Estimated by a model fitted to DFT

Task: estimate the ML-predicted DFT-HSE06 result for an iron–nitrogen defect pair (Fe_Ti–N_O) in rutile titanium dioxide.
Answer: binding energy (positive if they attract) (between neutral defects) 0.8 eV

Task: estimate the ML-estimated DFT-HSE06 result for a lanthanum–manganese defect pair (La_Cu–Mn_Cu) in cuprite (cuprous oxide).
Answer: binding energy (positive if they attract) (between neutral defects) 0.46 eV

Task: estimate the ML-estimated DFT-HSE06 result for Al on Ge's site next to La on Ge's site in α-quartz GeO2 (P3121).
Answer: binding energy (positive if they attract) (Al_Ge(0) + La_Ge(+2) → Al_Ge–La_Ge(+2)) 1.43 eV

Task: estimate the estimated DFT-HSE06 result for a hydrogen–carbon defect pair (H_C–C_i) in cubic diamond (carbon).
Answer: binding energy (positive if they attract) (H_C(-1) + C_i(+1) + h⁺ → H_C–C_i(+1)) 7.65 eV

Q: What does estimated DFT-HSE06 give for a germanium–potassium defect pair (Ge_Al–K_i) in α-alumina?
A: The binding energy (positive if they attract) (Ge_Al(-1) + K_i(-1) → Ge_Al–K_i(-2)) is 2.15 eV.

Task: estimate the surrogate DFT-HSE06 result for a manganese–oxygen defect pair (Mn_Ge–O_Si) in zinc-blende Si0.5Ge0.5 (modeled as an ordered alloy).
Answer: binding energy (positive if they attract) (between neutral defects) 1.31 eV

Q: What does estimated DFT-HSE06 give for a magnesium–oxygen defect pair (Mg_In–O_In) in bixbyite indium oxide (#206)?
A: The binding energy (positive if they attract) (between neutral defects) is 2.18 eV.

Q: What does estimated DFT-HSE06 give for an aluminum–strontium defect pair (Al_Hf–Sr_Hf) in monoclinic hafnium oxide (#14)?
A: The binding energy (positive if they attract) (Al_Hf(0) + Sr_Hf(0) → Al_Hf–Sr_Hf(0)) is 1.73 eV.

Q: What does ML-estimated DFT-HSE06 give for Be on Ga's site next to interstitial Cl in wurtzite GaN (P63mc)?
A: The binding energy (positive if they attract) (Be_Ga(-1) + Cl_i(+1) → Be_Ga–Cl_i(0)) is 1.74 eV.

Q: What does ML-DFT-HSE06 give for Mn on Si's site next to P on Si's site in HfSiO4 (I41/amd)?
A: The binding energy (positive if they attract) (Mn_Si(-2) + P_Si(-1) → Mn_Si–P_Si(-3)) is 0.01 eV.

Task: estimate the estimated DFT-HSE06 result for a tin–potassium defect pair (Sn_Si–K_i) in low quartz (silica).
Answer: binding energy (positive if they attract) (Sn_Si(0) + K_i(+1) → Sn_Si–K_i(+1)) 0.22 eV

Q: What does ML-estimated DFT-HSE06 give for an aluminum–oxygen defect pair (Al_Zr–O_i) in monoclinic zirconia?
A: The binding energy (positive if they attract) (between neutral defects) is 1.16 eV.

Q: What does ML-estimated DFT-HSE06 give for a calcium–hydrogen defect pair (Ca_Hf–H_i) in monoclinic ordered Hf0.5Zr0.5O2 (#7) (modeled as an ordered alloy)?
A: The binding energy (positive if they attract) (Ca_Hf(-2) + H_i(+1) → Ca_Hf–H_i(-1)) is 0.59 eV.

Q: What does ML-DFT-HSE06 give for Ca on In's site next to Li on Zn's site in InGaZnO4 (P2/m) (an ordered alloy)?
A: The binding energy (positive if they attract) (Fermi level at mid-gap) is -0.38 eV.

Task: estimate the ML-predicted DFT-HSE06 result for Al on Mg's site next to Ba on Mg's site in MgO (Fm-3m).
Answer: binding energy (positive if they attract) (Fermi level at the valence band's top) -0.25 eV

Task: estimate the ML-predicted DFT-HSE06 result for a manganese–silicon defect pair (Mn_Ga–Si_Ga) in zinc-blende gallium phosphide.
Answer: binding energy (positive if they attract) (Fermi level at the valence band's top) 0.11 eV